Ga9O8 [C2/m]
functional: ML-r²SCAN
K0: 84 GPa